Machine-learning estimates for real and hypothetical materials

ML-r²SCAN+rVV10 with HSE06 band edges gives a ZrC (100) contact to SrSnO$_3$ (010) (remark: this method failed a lab check) a barrier height Φ$_{Bn}$ of 0.56 eV.
an ML model of a dielectric-dependent hybrid + SOC gives the PbZrO$_3$/La$_{0.5}$Bi$_{0.5}$GaO$_3$ interface on LaScO$_3$(001) (remark: this method failed a lab check) a valence-band offset (first layer minus the second layer) of 0.32 eV.
ML-r²SCAN+rVV10 predicts that CaLa$_2$Te$_4$ [I$\bar{4}$2d] (remark: without LO-TO splitting) has a maximum zone-center phonon frequency (no LO-TO splitting) of 157 cm-1.
ML-r²SCAN predicts that a Ni$_2$OsO$_4$(112) slab [I4$_1$/amd] (from the bulk band edges) has an ionisation energy of 5.04 eV.
ML-HSE06 gives the vanadium self-interstitial in AlVW$_2$O$_{10}$ [P$\bar{4}$] (remark: further charges may be stable) a (+/0) charge transition level above the VBM of 3.05 eV.
ML-r²SCAN predicts that SrCo$_2$As$_4$ [I4/mmm] has a formation energy per atom of -0.41 eV per atom.
ML-r²SCAN gives Li$_5$Ti$_2$P$_5$O$_{19}$ [P2$_1$/c] (remark: without LO-TO splitting) a maximum zone-center phonon frequency (no LO-TO splitting) of 1248 cm-1.
ML-r²SCAN predicts that Tm$_4$Cu$_2$InGe$_4$ [C2/m] has a rigidity modulus of 61 GPa.
ML-r²SCAN predicts that amorphous Se-Ge-Sr (28 at.% Ge and 11 at.% Sr, balance Se) (remark: a learned potential made the glass) has a static relative permittivity ε$_r$ of 10.2.
ML-HSE06 + SOC predicts that the Hg$_{0.3125}$Zn$_{0.6875}$Se$_{0.875}$Te$_{0.125}$/CdSSe (81.25% Se) interface on ZnTe(110) (remark: this method failed a lab check) has a valence-band offset (first layer minus the second layer) of 0.49 eV.
ML-r²SCAN predicts that Hf$_5$ThSb$_6$ [P6$_3$/mmc] has an estimated E$_{gap}$ of 0.00 eV.
ML-r²SCAN predicts that the Ag–Mn antisite pair in AgMn$_2$S$_4$ [Fd$\bar{3}$m] (charge: 0) has an antisite pair formation energy (nearby sites) of 0.95 eV.
ML-r²SCAN predicts that amorphous Si71Al29 oxynitride with 39% N (remark: a learned potential made the glass) has an energy of formation of -2.15 eV per atom.
ML-HSE06 predicts that a Ba$_2$Hf$_2$Si$_3$O$_{12}$(211) slab [P2$_1$3] (from the bulk band edges) has an ionisation energy of 7.79 eV.
ML-r²SCAN predicts that Cu$_2$Zn$_3$ [I4/mmm] has an estimated E$_{gap}$ of 0.00 eV.
ML-r²SCAN+rVV10 gives Li2SiTeS2 [Cmc21] an estimated E$_{gap}$ of 2.81 eV.
ML-r²SCAN gives MgHfRu$_2$ [Fm$\bar{3}$m] a room-temperature resistivity of 10.9 micro-ohm cm.
ML-r²SCANh predicts that Sr3HfZrTe2S6 [P-1] has an ε$_{inf}$ of 7.05.
an ML model of a dielectric-dependent hybrid + SOC gives the BiAlO$_3$/CaHf$_{0.5}$Sn$_{0.5}$O$_3$ interface on SrTiO$_3$(001) (remark: this method failed a lab check) a conduction-band offset (second layer minus the first layer) of 2.94 eV.
ML-r²SCAN+U gives the (311) surface of NiMoRhF9 [Fm-3m] a surface energy γ of 0.68 J m⁻².
ML-r²SCAN+rVV10 with HSE06 band edges gives the InN (10$\bar{1}$0)/Ag$_2$SiO$_3$ (001) interface a valence-band offset (film minus the substrate) of 0.37 eV.
ML-HSE06 predicts that Ba$_2$Sn$_3$O$_8$ [P$\bar{4}$2m] has an estimated E$_{gap}$ of 3.46 eV.
ML-r²SCAN+U predicts that CoSbO$_4$ [I4$_1$md] has a rigidity modulus of 104 GPa.
ML-r²SCAN+rVV10 gives BaCuNpSe$_3$ [P2$_1$/m] a rigidity modulus of 25.9 GPa.